Learned estimates of DFT results.

With ML-r2SCAN meta-GGA, we obtain for the a-Al2O3/Zn3Ti interface (remark: a learned potential made the glass; this method failed a lab check) an effective workfunction Φ_eff of 3.82 eV.

Calculations on the (100) facet of calcium cadmium sulfide CaCd2S2 [Pnma] (from the bulk band edges) with ML-HSE06 hybrid DFT yield an IP of 4.94 eV.

With ML-r2SCAN meta-GGA, we obtain for a Cu contact on CdS(0001) an areal energy density of the interface of 0.82 J m-2.

With ML-r²SCAN+rVV10, we obtain for the (111) facet of rubidium cerium bromide RbCeBr5 [C2/c] an IP of 7.07 eV.

Calculations on Rb vacancy in RbNa2P3O9 [P-1] with ML-HSE06 hybrid DFT (remark: further charges may be stable) yield a (0/-) level relative to the valence band maximum of 0.88 eV.

With ML-r2SCAN meta-GGA, we obtain for amorphous Si50Zn50 oxynitride with 32% N (remark: a learned potential made the glass) a ΔEf of -1.92 eV/atom.

With ML-r2SCAN meta-GGA, we obtain for Sn(AsF3)(AsF6)2 [C2/m] an electron band mass of 1.67 m₀.

With ML-r²SCAN+rVV10, we obtain for LaPt2(111)/BaS(100) (remark: this method failed a lab check) an interfacial work of separation of 1.08 J m-2.